None of the values below was calculated or measured; each is a machine-learned estimate of what the named method would yield. Some random noise has been added.

ML-HSE06 association energy for neutral defects (positive means attraction) for Ca on C's site next to Sr on C's site in C (Fd-3m): 4.2 eV.
Density functional theory with ML-HSE06 puts the pairing energy (neutral defects, isolated defects minus complex) for a Mo dopant on a Zn site adjacent to an interstitial Pd atom in ZnO at 1.1 eV.
ML-HSE06 binding energy Eb (neutral defects, positive = bound) for a Ta_{In}-Sc_{i} pair in CuAu-type As2GaIn (alloy in an ordered configuration): 0.4 eV.
In ML-HSE06, the E_bind (isolated defects minus complex) for neutral defects associated with vanadium at the gallium position next to chlorine at an interstitial site in zinc blende gallium(III) phosphide is 2.43 eV.
The pair binding energy for neutral defects (energy released on pairing) for substitutional nickel on the yttrium site complexed with substitutional zinc on the yttrium site in cubic Y2O3 (Ia-3, #206), according to ML-HSE06, is about 0.0 eV.
The entry for carbon substituting for Mo with substitutional indium on the Te site as its nearest neighbour in 1L MoTe2 records the ML-HSE06 association energy (energy released on pairing, with all species neutral) as about 2.2 eV.
For the complex formed by a N interstitial defect and a C-on-As substitution in CuAu-type As<sub>2</sub>GaIn (ordered alloy structure), ML-HSE06 gives the binding energy (positive if they attract) (between neutral defects) as 2.6 eV.
For reference, the ML-HSE06 Eb (positive = bound) for neutral defects for an indium–molybdenum defect pair (InHf–MoHf) in monoclinic hafnium oxide (#14) is about 1.56 eV.
Applied to a complex of a substitutional selenium dopant and hafnium in an interstitial position in carbon (C) (Fd-3m), ML-HSE06 gives the pairing energy (neutral defects, energy cost of separating the pair) as 1.18 eV.
For reference, the ML-HSE06 binding energy (positive if they attract) (between neutral defects) for Ta on B's site next to Y on B's site in h-BN (P63/mmc) is 1.82 eV.
The ML-HSE06 functional places the Eb (energy released on pairing) for neutral defects for the Ni_i-Bi_Mg complex in MgO at 1.6 eV.
We consider Br substituting for As paired with a W interstitial defect in cubic BAs (F4̄3m), for which the ML-HSE06 binding energy Eb for neutral defects (isolated defects minus complex) is 1.5 eV.
